Machine-learning estimates, not calculations

{"formula": "zircon-type hafnium silicate", "case": "defect pair of substitutional Sr on the Hf site and substitutional Ag on the Si site (SrHf–AgSi)", "xc": "ML-predicted HSE06", "E_bind ((Ag_Si–Sr_Hf)³⁻ from Ag_Si⁻ + Sr_Hf²⁻, energy released on pairing) [eV]": -0.05}
{"formula": "monoclinic IGZO", "sg": "P2/m", "case": "defect pair of substitutional Nb on the Zn site and substitutional Fe on the In site (NbZn–FeIn), ordered alloy", "xc": "ML-estimated HSE06", "E_bind (neutral defects, energy released on pairing) [eV]": 0.86}
{"formula": "cubic cuprous oxide", "sg": "Pn-3m", "case": "defect pair of substitutional Ta on the Cu site and substitutional Ag on the Cu site (TaCu–AgCu)", "xc": "surrogate HSE06", "E_bind (Fermi level in the middle of the gap, energy released on pairing) [eV]": 0.18}
{"formula": "4H-silicon carbide", "case": "diffusion of Si-site Mo via Si vacancies, 1+ charge state", "xc": "estimated r2SCAN", "migration barrier [eV]": 5.42}